Compound	Space group	System	Method	Result
triclinic C4H14SrN2O7	#2	-	ML-r²SCAN+rVV10	effective hole mass 10.9 m_e
tetragonal Ba4PbS5	#79	-	ML-r²SCAN+rVV10	effective hole mass 1.45 m_e
monoclinic SrCa2F7	#12	-	ML-r2SCAN	effective hole mass 7.0 m_e
triclinic C6H8N2O6	#2	-	ML-r²SCAN+rVV10	effective hole mass 7.7 m_e
cubic Tm3Sb5O12	#217	-	ML-r2SCAN	effective hole mass 5.8 m_e
C12H12N2S2	P21/c	-	ML-r²SCAN+rVV10	effective hole mass 5.8 m_e
rhombohedral ordered Mg0.5Zn0.5Al2O4	#160	-	ML-r2SCAN	effective hole mass 4.0 m_e
monoclinic C4H12Cu2F4N2O4	#15	-	ML-r²SCAN+rVV10	effective hole mass 9.8 m_e
triclinic FrOsH2Br8	#2	-	ML-r²SCAN+rVV10	effective hole mass 3.4 m_e
C20F13Br2As	P-1	-	ML-r²SCAN+rVV10	effective hole mass 7.1 m_e
tetragonal Sr2MgSbAs	#82	-	ML-r²SCAN+rVV10	effective hole mass 0.63 m_e
orthorhombic C14H10N6S4Zn	#18	carriers: holes	ML-HSE06 with spin-orbit coupling where it matters, averaged at 300 K, over all directions	direction-averaged hole mass from HSE06 5.7 m_e
monoclinic AuCeBr6	#12	-	ML-r²SCAN+rVV10	effective hole mass 2.53 m_e
monoclinic Ba2VO4	#14	-	ML-r²SCAN+U	effective hole mass 18.3 m_e
tetragonal Ba3InSe4Br	#140	-	ML-r²SCAN+rVV10	effective hole mass 1.12 m_e
orthorhombic AlGe3C3N	#31	carriers: holes	ML-HSE06 with spin-orbit coupling where it matters, averaged at 300 K	direction-averaged hole mass from HSE06 0.62 m_e
trigonal K3AgMo2O8	#164	-	ML-r2SCAN	effective hole mass 13.1 m_e
monoclinic Zn(SeO3)2	#14	-	ML-r²SCAN+U	effective hole mass 3.3 m_e
triclinic C17H11Cl2N3O	#2	-	ML-r²SCAN+rVV10	effective hole mass 7.7 m_e
Rb3KNp2Se6	C2/m	-	ML-r²SCAN+rVV10	effective hole mass 7.8 m_e
NaLi2VS4	I-42m	-	ML-r2SCAN	effective hole mass 1.73 m_e
monoclinic ordered Sr2.4Ca3.6SO5	#4	-	ML-r²SCAN+rVV10	effective hole mass 2.01 m_e
rhombohedral KLa12Sn2MoO24	#148	-	ML-r2SCAN	effective hole mass 22.8 m_e
triclinic Li9CdSb3Se10S	#2	-	ML-r²SCAN+rVV10	effective hole mass 1.85 m_e
triclinic C7H10KN2O6	#2	-	ML-r²SCAN+rVV10	effective hole mass 13.2 m_e
trigonal BaCa2Te3	#164	-	ML-r²SCAN+rVV10	effective hole mass 0.59 m_e
rhombohedral ordered Ba0.5Sr0.5Se0.5S0.5	#160	-	ML-r²SCAN+rVV10	effective hole mass 0.94 m_e
rhombohedral BaMo2(PO4)3	#148	-	ML-r²SCAN+U	effective hole mass 10.8 m_e
Cs3CoGe2F9	P-3m1	-	ML-r2SCAN	effective hole mass 2.24 m_e
tetragonal Ra2HgF6	#96	-	ML-r2SCAN	effective hole mass 5.8 m_e
tetragonal BaPbW2O8	#82	-	ML-r²SCAN+rVV10	effective hole mass 2.42 m_e
rhombohedral Ni3H3BrCl2O3	#160	-	ML-r2SCAN	effective hole mass 2.62 m_e